Estimates, from a fitted model

ML-estimated band gap [electron volts]
CsEu3Bi7Se9S5: 0.69
KNdTe1.9O0.1: 2.19
Sr4SiPb3Se12: 1.40
BaMgBr2F2: 6.63
strontium calcium titanium oxide (Sr0.98Ca0.02TiO3): 3.22
CsPSe3: 2.13
copper gallium tin sulfide (CuGa0.99Sn0.01S2): 2.42
NaInS0.59Se1.41: 2.60
rubidium hafnium arsenide (RbHf2As3): 0.44
Eu0.7Pd0.3CdGeS4: 2.30
Bi0.33Sb1.67Te3: 0.19
Cu2NiGeS4: 1.44
Pb0.92Cu0.08S: 0.88
indium thallium silver chloride (InTl2AgCl6): 3.12
zinc tungsten oxide (Zn2W3O8): 1.81
potassium sodium copper fluoride (K0.9Na0.1CuF3): 3.09
rubidium cadmium indium selenide (RbCd4In5Se12): 1.70
In0.85Ni0.15TaO4: 4.36
Cs0.4Rb1.6SnBr3Cl3: 3.15
neodymium lanthanum sulfide (Nd1.98La0.02S3): 2.65
potassium zirconium selenide (KZrSe6): 1.52
Na1.94Li0.06AgAs: 1.04
sodium indium copper selenide (Na2In3CuSe6): 1.66
rubidium tantalum molybdenum oxide (RbTaMoO6): 3.25